Estimated by a model fitted to DFT

crystal; space group; system; method; E_bind ((Be_Hf-Ti_Hf)²⁺ from Be_Hf¹⁺ + Ti_Hf¹⁺, positive if bound) [eV]
monoclinic hafnia; #14; Ti_Hf-Be_Hf pair; surrogate HSE06; 0.39